These calculated values have been blurred a little, so none is exact.

Approximate dielectric-dependent hybrid with spin–orbit coupling valence band offset ΔEv (positive if lower in Ba0.5Sr0.5TiO3) for the LaAl0.25Sc0.75O3/Ba0.5Sr0.5TiO3 heterojunction, pseudomorphic on Ba0.5Sr0.5TiO3(001): -0.60 eV.
The short answer is that the approximate HSE06 with spin–orbit coupling valence band offset ΔEv (positive if lower in GaAs0.625Sb0.375) for the InGaAs (In fraction 0.1875)/GaAsSb (Sb fraction 0.375) heterojunction, pseudomorphic on In0.3125Al0.6875As(001) is about -0.4 eV.
In the approximate dielectric-dependent hybrid with spin–orbit coupling description of the BiYO3/BaZr0.75Hf0.25O3 heterojunction, pseudomorphic on BaZr0.75Hf0.25O3(001), the valence band offset ΔEv (positive if lower in BaZr0.75Hf0.25O3) is 1.2 eV.
The approximate HSE06 with spin–orbit coupling prediction for the valence band offset ΔEv (positive if lower in In0.125Al0.625Ga0.25As0.375P0.625) of the GaAs/In0.125Al0.625Ga0.25As0.375P0.625 heterojunction, pseudomorphic on AlAs0.6875P0.3125(001) is about 0.48 eV.
As for the β-Ga2O3/β-(Al0.375Ga0.625)2O3 heterojunction, pseudomorphic on β-Al0.5In0.25Ga1.25O3(001) (remark: this method failed a lab check: barrier for holes), the valence band offset ΔEv (positive if lower in β-Al0.75Ga1.25O3) with approximate dielectric-dependent hybrid with spin–orbit coupling comes out at about 0.1 eV.
Checked the approximate HSE06 with spin–orbit coupling valence band offset ΔEv (positive if lower in ZnSe) for the CdMgS (Cd fraction 0.125)/ZnSe heterojunction, pseudomorphic on GaAs(001) and got about -1.35 eV.
For AlAs0.4375Sb0.5625/AlAs0.5625Sb0.4375 on InAs0.1875P0.8125(001), we find the approximate HSE06 with spin–orbit coupling valence band offset ΔEv (positive if lower in AlAs0.5625Sb0.4375) to be 0.20 eV.
Note on ZnSe0.875Te0.125/MgS0.5Se0.5 on ZnSe(001): valence band offset ΔEv (positive if lower in MgS0.5Se0.5) with approximate HSE06 with spin–orbit coupling is 1.2 eV.
[approximate HSE06 with spin–orbit coupling] The valence band offset ΔEv (positive if lower in ZnS0.8125Te0.1875) for the ZnCdS (Zn fraction 0.5625)/ZnSTe (Te fraction 0.1875) heterojunction, pseudomorphic on ZnS0.8125Te0.1875(001) is about -0.5 eV.
The approximate HSE06 with spin–orbit coupling number for the valence band offset ΔEv (positive if lower in GaAs0.75P0.1875Sb0.0625) of GaAs/GaAs0.75P0.1875Sb0.0625 on GaAs(001) is 0.13 eV.
The short answer is that the approximate dielectric-dependent hybrid with spin–orbit coupling valence band offset ΔEv (positive if lower in β-Al1.5Ga0.5O3) for the β-(Al0.375Ga0.625)2O3/β-(Al0.75Ga0.25)2O3 heterojunction, pseudomorphic on β-Al0.75Ga1.25O3(−201) (remark: this method failed a lab check: barrier for holes) is 0.20 eV.
